{"formula": "GaP₃", "sg": "No. 122", "case": "(100) facet", "xc": "ML-DFT-r2SCAN", "ΔE_ads(CO) at the r²SCAN level [eV]": -0.53}
{"formula": "Li₇Pt₂Au₉Sn₆", "sg": "No. 156", "case": "(101̄0) facet", "xc": "ML-RPBE", "DFT-RPBE CO adsorption energy [eV]": -0.79}
{"formula": "Mg₂Sb₂O₇", "sg": "No. 227", "case": "(110) facet", "xc": "ML-RPBE", "H adsorption energy (RPBE) [eV]": -1.67}
{"formula": "MnAu₃", "sg": "No. 139", "case": "(411) facet", "xc": "an ML model of the study of adsorption in HSE06 (starting from r2SCAN's structures)", "HSE06 ΔE_ads(F) [eV]": -0.25}
{"formula": "TmAu2Al3", "sg": "C2/m", "case": "(11-3) surface", "xc": "an ML model of the study of adsorption in HSE06 (starting from r2SCAN's structures)", "HSE06 ΔE_ads(H) [eV]": -0.48}
{"formula": "Y₅Co₂Ga", "sg": "No. 140", "case": "(332) facet", "xc": "ML-DFT-r2SCAN", "ΔE_ads(CH₃) at the r²SCAN level [eV]": -0.26}
{"formula": "Ta6NiPd", "sg": "Pm-3", "case": "(221) surface", "xc": "ML-DFT-r2SCAN", "DFT-r2SCAN adsorption energy of atomic hydrogen [eV]": -1.11}
{"formula": "Zr₄Ga₃Ge", "sg": "No. 25", "case": "(150) facet", "xc": "ML-RPBE", "N adsorption energy (RPBE) [eV]": -1.41}